Values estimated by a neural network for possibly hypothetical materials (not calculations):

crystal, functional, remark, unrelaxed W_sep [J m⁻²]
interface between largely disordered SrZr and a-HfO2, ML-DFT (r2SCAN), a learned potential made the glass, 3.3